the junction between Ge and Si1−xGex (x = 0.53125), coherently strained to (110)-oriented Si0.03125Ge0.96875 was studied in ML-HSE06+SOC (remark: this method failed a lab check), where its Ev(first layer) - Ev(second layer) equals 0.31 eV.
NiAs on an InAlAs2(001) substrate was studied in ML-r2SCAN with HSE06 band edges (remark: this method failed a lab check), where its Schottky barrier to the conduction band equals 0.66 eV.
InCa2H7 (space group C2/c) was studied in ML-r2SCAN, where its Tr(κL)/3 of the isotopically pure material at room temperature (BTE, r2SCAN functional) equals 2.48 W/(m K).
Ga4AuNi (space group P2_1/c) was studied in ML-r2SCAN, where its ωp equals 5.73 eV.
Within ML-r2SCAN+U+rVV10, AgF5 (space group Pnma) is found to have a CBM effective mass of 1.51 m_e.
the junction between AlN and In0.25Al0.375Ga0.375N, coherently strained to (10−10)-oriented GaN was studied in ML-HSE06+SOC (remark: this method failed a lab check), where its Ev(first layer) - Ev(second layer) equals -0.57 eV.
Within ML-r2SCAN, SnAlF7 (012) (space group P2_1/c) is found to have a surface energy γ of 0.72 J/m².
Al(111) on ZrO2(101) (tetragonal zirconia structure) was studied in ML-r2SCAN+rVV10 with HSE06 band edges, where its Schottky barrier to the conduction band equals 1.24 eV.
amorphous Al36Sb15Se49 was studied in ML-r2SCAN+D3 (remark: a learned potential made the glass), where its estimated bandgap energy with band tails omitted equals 1.92 eV.
Within ML-r2SCAN+rVV10, Cd5AgCl12 (space group C2/m) is found to have a CBM effective mass of 13.3 m_e.
GaRhRuCr (space group F-43m) was studied in ML-r2SCAN, where its E_form equals -0.40 eV/atom.
HgGeO2 (space group P2_1/c) was studied in ML-r2SCAN+rVV10, where its estimated Eg equals 1.36 eV.